Approximate values from a learned model (not calculations)

Q: What does ML-r2SCAN+rVV10 shifted to the HSE06 gap give for C11Cl13N3Se8 (P-1)?
A: The long-wavelength refractive index is 2.22.

Task: estimate the ML-r2SCAN shifted to the HSE06 gap result for P4S3 (P21/c).
Answer: long-wavelength refractive index 2.42

Task: estimate the ML-r2SCAN shifted to the HSE06 gap result for YAgPF (P4/nmm).
Answer: long-wavelength refractive index 3.24

Task: estimate the ML-r2SCAN shifted to the HSE06 gap result for LaNb3O9 (P21/m).
Answer: long-wavelength refractive index 2.25

Task: estimate the ML-r2SCAN shifted to the HSE06 gap result for Tl2Ca2O5 (Cmcm).
Answer: long-wavelength refractive index 2.20

Q: What does ML-r2SCAN shifted to the HSE06 gap give for CsTlHgF6 (P312)?
A: The long-wavelength refractive index is 1.502.

Q: What does ML-r2SCAN+U shifted to the HSE06 gap give for SrNdAlFeO6 (Cm)?
A: The long-wavelength refractive index is 2.58.

Task: estimate the ML-r2SCAN shifted to the HSE06 gap result for La12HfGa2Fe3S18O8 (P-1).
Answer: long-wavelength refractive index 2.34